| compound | symmetry | case | method | VBM depth below vacuum [eV] |
|---|---|---|---|---|
| monoclinic Ba3Ca2Ge2N6 (001) | #12 | - | ML-r2SCAN meta-GGA | 1.9 |
| orthorhombic As2Ca8Te5 (110) | #36 | - | ML-r2SCAN meta-GGA | 4.4 |
| rhombohedral B2Ge2O12SrZr2 (0001) | #148 | - | ML-r2SCAN meta-GGA | 5.1 |
| Si3Sn6Ge3Te4Se8 | P-1 | (10-1) surface | ML-r2SCAN+rVV10 | 4.8 |
| orthorhombic Cd3O7Ti2 (100) | #36 | - | ML-r2SCAN+rVV10 | 6.0 |
| orthorhombic B2KNbO6 (010) | #31 | - | ML-r2SCAN meta-GGA | 6.5 |
| monoclinic C10H6N2S2 (001) | #15 | - | ML-r2SCAN+rVV10 | 5.4 |
| monoclinic CrLiO15U3V2 (110) | #9 | - | ML-r2SCAN+U+rVV10 | 6.4 |
| monoclinic AlS2Zn (112) | #12 | - | ML-r2SCAN meta-GGA | 5.8 |
| triclinic Fe2Mg11O14 (2-21) | #2 | - | ML-r2SCAN meta-GGA | 4.3 |
| trigonal Al2O9Sc4 (10-10) | #165 | - | ML-r2SCAN meta-GGA | 5.7 |
| orthorhombic BO6Ta2 (100) | #65 | - | ML-r2SCAN meta-GGA | 4.6 |
| tetragonal F5GaSr (101) | #87 | - | ML-r2SCAN meta-GGA | 8.8 |
| tetragonal NaOZn (110) | #139 | - | ML-r2SCAN+U | 4.1 |
| tetragonal AlBe2LiSe4 (110) | #82 | - | ML-r2SCAN meta-GGA | 6.2 |
| cubic InO3V (110) | #225 | - | ML-r2SCAN meta-GGA | 4.4 |
| monoclinic Al2InMgN5Si (10-1) | #4 | - | ML-r2SCAN meta-GGA | 5.0 |
| monoclinic CaCdGe2O6 (110) | #15 | - | ML-r2SCAN meta-GGA | 7.2 |
| monoclinic O8PbZr3 (201) | #10 | - | ML-r2SCAN+rVV10 | 7.2 |
| orthorhombic CuLaNO (100) | #29 | - | ML-r2SCAN meta-GGA | 3.9 |
| hexagonal Ga11KO17 (10-11) | #194 | - | ML-r2SCAN meta-GGA | 5.7 |
| triclinic Al6CsGa3K2Te12 (110) | #1 | - | ML-r2SCAN+rVV10 | 4.6 |
| orthorhombic magnesium orthosilicate (021) | #36 | - | ML-r2SCAN+D4 | 6.0 |
| orthorhombic Al2InN3 (310) | #36 | - | ML-r2SCAN meta-GGA | 5.5 |
| ZrGe2O6 | C2/c | (22-1) surface | ML-r2SCAN+rVV10 | 7.8 |
| monoclinic O4PbZr (11-1) | #13 | - | ML-r2SCAN+rVV10 | 7.1 |
| trigonal S12W2Zr3 (0001) | #150 | - | ML-r2SCAN meta-GGA | 6.5 |
| monoclinic KN2V (010) | #15 | - | ML-r2SCAN meta-GGA | 3.6 |
| orthorhombic sodium metavanadate (120) | #62 | - | ML-r2SCAN meta-GGA | 7.3 |
| tetragonal O6PbTc2 (110) | #136 | - | ML-r2SCAN meta-GGA | 5.5 |
| Zn2NiSe3 | Cc | (010) surface | ML-r2SCAN+rVV10 | 5.6 |